Surrogate-model predictions

crystal & method & remark & separation work [J m-2] \\
\hline
Pm$\bar{3}$m CuAu$_{3}$(100)/Fm$\bar{3}$m YSe(100) & ML-r2SCAN+rVV10 & - & 2.14 \\
Fm$\bar{3}$m NbN(100)/C2/m Nb$_{2}$Se(001) & ML-r2SCAN+rVV10 & - & 1.31 \\
P6/mmm YB$_{2}$(10$\bar{1}$0)/Fd$\bar{3}$m Ge(110) & ML-r2SCAN+rVV10 & this method failed a lab check: work of separation & 2.61 \\
Pnnm NiSb$_{2}$(101)/Pm$\bar{3}$m RuAl(100) & ML-r2SCAN+rVV10 & - & 3.6 \\
P6$_{3}$/mmc WB$_{2}$(0001)/Pnma ZrGe(001) & ML-r2SCAN+rVV10 & - & 3.95 \\
Pm-3m CoGa(110) on P42/mnm SnO2(100) & ML-r2SCAN+rVV10 & this method failed a lab check: work of separation & 1.32 \\
I4$_{1}$md TaAs(103)/P6/mmm TaB$_{2}$(10$\bar{1}$1) & ML-r2SCAN+rVV10 & - & 1.78 \\
Pm-3m VRh3(110) on Fd-3m C(110) & ML-r2SCAN+rVV10 & this method failed a lab check: work of separation & 4.72 \\
P6$_{3}$/mmc RhTe(10$\bar{1}$0)/R$\bar{3}$c GaF$_{3}$(10$\bar{1}$4) & ML-r2SCAN+rVV10 & this method failed a lab check: work of separation & 0.37 \\
I4$_{1}$/amd Mo$_{2}$N(001)/Pm$\bar{3}$m MgAg(100) & ML-r2SCAN+rVV10 & - & 2.15 \\
I4/mmm TiGa$_{3}$(112)/Pnma NiGe(001) & ML-r2SCAN+rVV10 & - & 2.4 \\
Fd-3m LaPt2(111) on Im-3m Nb(110) & ML-r2SCAN+rVV10 & - & 3.23 \\
Fd-3m NdMg2(110) on Pm-3m RuAl(100) & ML-r2SCAN+rVV10 & - & 4.17 \\
P63mc ZnO(11-20) on I-42d ZnSiAs2(100) & ML-r2SCAN+rVV10 & - & 0.61 \\
Pm$\bar{3}$n V$_{3}$Si(100)/Fm$\bar{3}$m Rb$_{2}$S(110) & ML-r2SCAN+rVV10 & this method failed a lab check: work of separation & 1 \\
P63/mmc Ti(10-10) on P63/mmc NiAs(10-11) & ML-r2SCAN+rVV10 & - & 4.14 \\
R$\bar{3}$ Ba$_{2}$BiSbO$_{6}$(10$\bar{1}$1)/Pnnm OsP$_{2}$(010) & ML-r2SCAN+rVV10 & - & 0.62 \\
Fd$\bar{3}$m Ge(100)/Pbam PbZrO$_{3}$(100) & ML-r2SCAN+rVV10 & - & 0.69 \\
Pm$\bar{3}$m TmAu(100)/I4$_{1}$md TaAs(103) & ML-r2SCAN+rVV10 & - & 2.76 \\
Cmcm ScSi(001)/Fm$\bar{3}$m La(100) & ML-r2SCAN+rVV10 & - & 2.12 \\
R$\bar{3}$m MgCN$_{2}$(01$\bar{1}$2)/Fm$\bar{3}$m ScN(100) & ML-r2SCAN+rVV10 & - & 0.98 \\
Im-3m Ta(111) on Cmcm Nb2B3(111) & ML-r2SCAN+rVV10 & - & 4.72 \\
Fm$\bar{3}$m Al(111)/Cmcm NiB(110) & ML-r2SCAN+rVV10 & - & 3.1 \\
Cmcm ZrSi$_{2}$(010)/P6$_{3}$mc AlN(11$\bar{2}$0) & ML-r2SCAN+rVV10 & this method failed a lab check: work of separation & 3.25 \\
Pm$\bar{3}$n Mo$_{3}$Si(110)/P4$_{2}$/mnm MnF$_{2}$(100) & ML-r2SCAN+rVV10 & this method failed a lab check: work of separation & 1.57 \\
P63/mmc La(0001) on Fm-3m Co2FeAl(110) & ML-r2SCAN+rVV10 & - & 3.12 \\
Pm$\bar{3}$m HoHg(110)/P4$_{2}$/mnm TiO$_{2}$(110) & ML-r2SCAN+rVV10 & this method failed a lab check: work of separation & 2.26 \\
Fm-3m ScSe(100) on P21/c La2Si2O7(011) & ML-r2SCAN+rVV10 & this method failed a lab check: work of separation & 0.82 \\
R$\bar{3}$m B$_{6}$As(10$\bar{1}$1)/P3$_{1}$21 Te(10$\bar{1}$0) & ML-r2SCAN+rVV10 & - & 1.71 \\
Im-3m Ta(110) on Fm-3m InTe(111) & ML-r2SCAN+rVV10 & - & 2.44 \\
Pm$\bar{3}$m YbIn(110)/P6$_{3}$/mmc Ta$_{2}$AlC(0001) & ML-r2SCAN+rVV10 & - & 3.32 \\
Fm$\bar{3}$m ScB$_{12}$(100)/Pm$\bar{3}$m YZn(100) & ML-r2SCAN+rVV10 & - & 3.95 \\